A fitted model's guesses:

ML-DFT-r2SCAN run on monoclinic Hf₆Zr₄Si₅Pd₅ (No. 13) finished: imaginary part of the dielectric constant due to interband transitions at 0.5 eV = 66
ML-DFT-r2SCAN run on Si2VMo8 (P1) finished: plasma frequency along the direction where it is highest = 4.39 eV
ML-DFT-HSE06 run on monoclinic Zn₂HgSe₃ (No. 9), (331̄) surface plane, from the bulk band edges finished: E_vac − E_CBM = 4.67 eV
ML-r2SCAN+U run on Cu2FeRh3O7 (P3) finished: asymptotic Curie temperature = -282 K
ML-DFT-r2SCAN run on ZrOs2B2 (Fddd) finished: magnetization M = 0.000 μ_B/atom
ML-r2SCAN+U run on trigonal YCoTeO₆ (No. 163), at T = 300 K finished: thermal diffusivity α (lattice only) = 5.8 mm²/s
ML-DFT-r2SCAN run on Ti4CrAg3 (I4/mcm) finished: absolute value of the spin polarization at EF = 0.4 %
ML-DFT-r2SCAN run on monoclinic Ti₂CoCu (No. 11) finished: largest sphere-integrated spin magnetic moment = 0.73 Bohr magnetons
ML-DFT-r2SCAN run on tetragonal Zr₂GeSiS₂ (No. 115) (remark: probably metallic, and in good metals electrons carry most of the heat) finished: minimum lattice thermal conductivity = 1.23 W/(m K)
ML-r2SCAN, against HSE06's band edges run on AlF3 (Cmcm), interstitial Cu finished: depth of the defect's deepest level from the nearer band edge = 3.41 eV
ML-DFT-r2SCAN run on monoclinic MoPt₈Rh₃W (No. 12) finished: stiffness matrix element C12 = 226 GPa
ML-r2SCAN+rVV10 with HSE06 band edges run on hexagonal Co(101̄0)/orthorhombic LaInO₃(001) Schottky contact (remark: this method failed a lab check) finished: p-type SBH = 2.96 eV
ML-DFT-HSE06 run on Ca2GaTaO6 (P21/m), (121) surface, from the bulk band edges finished: E_vac − E_CBM = 2.02 eV
ML-r2SCAN with HSE06 band edges run on trigonal Pb₂(BO₃)Br (No. 150), substitutional N on the O site (NO), at the chemical potential limit most favorable to the defect (remark: further charges may be stable) finished: ΔEf(q = -1) with the Fermi energy at the VBM = 4.37 eV
ML-DFT-r2SCAN run on MgTi3Ir12 (C222) finished: best-axis ρλ = 8.1 ×10⁻¹⁶ Ω m²
ML-DFT-r2SCAN run on tetragonal Sc₆InBi (No. 123) finished: reflectance (λ = 450 nm) = 40.4 %
ML-DFT-r2SCAN run on tetragonal Ti₅CrIn₂ (No. 140) finished: solar-weighted absorptance of an optically thick sample = 44.3 %
ML-DFT-r2SCAN run on monoclinic La₂Pt₃ (No. 12) finished: best-axis ρλ = 19.7 ×10⁻¹⁶ Ω m²
ML-r2SCAN+rVV10 run on orthorhombic YO(NO₃) (No. 39) finished: hole density-of-states effective mass = 5.0 m_0
ML-DFT-r2SCAN run on hexagonal BY₂Al₅ (No. 194) finished: density = 3.64 g/cm3
ML-DFT-r2SCAN run on orthorhombic GdBi₂H₃O₃ (No. 44) finished: magnetization = 0.003 T
ML-r2SCAN+rVV10 run on D0a TaNi₃(010)/cubic LaAlO₃(110) interface finished: shortest film–substrate distance = 1.91 Å
ML-DFT-r2SCAN run on SnY2Cu2Al2 (Pnma) finished: minimum unscreened ħω_p over polarizations = 2.41 eV
ML-DFT-r2SCAN run on orthorhombic Sc₃CAs (No. 63) finished: stiffness matrix element C66 = 82.6 GPa